# Output of a DFT surrogate for materials that may not exist (not first-principles results)

ML-r²SCAN+rVV10 run on glassy Si–Se–S (4 at.% Si, 86 at.% Se and 10 at.% S) (remark: a learned potential made the glass) finished: elastic modulus = 11.2 GPa
ML-r²SCAN+rVV10 run on glassy Hf0.5Al0.2Ca0.19B0.11Ox (remark: a learned potential made the glass) finished: elastic modulus = 119 GPa
ML-r²SCAN+rVV10 run on glassy Sc0.46La0.27Hf0.27Ox (remark: a learned potential made the glass) finished: elastic modulus = 118 GPa
ML-r²SCAN+rVV10 run on amorphous As59S41 (remark: a learned potential made the glass) finished: elastic modulus = 17.3 GPa
ML-r²SCAN+rVV10 run on glassy Ge0.61Zn0.26Sn0.13Ox (remark: a learned potential made the glass) finished: elastic modulus = 74 GPa
ML-r²SCAN+rVV10 run on glassy As–Sb–Te (17 at.% As, 60 at.% Sb and 23 at.% Te) (remark: a learned potential made the glass) finished: elastic modulus = 28.2 GPa
ML-r²SCAN+rVV10 run on glassy Ni–Si (52 at.% Ni and 48 at.% Si, 2.605 g/cc) (remark: a learned potential made the glass) finished: elastic modulus = 176 GPa
ML-r2SCAN run on melt-quenched amorphous Cr–Al (85 at.% Cr and 15 at.% Al) (remark: a learned potential made the glass; the modulus is about 15% above a fully relaxed glass's) finished: elastic modulus = 122 GPa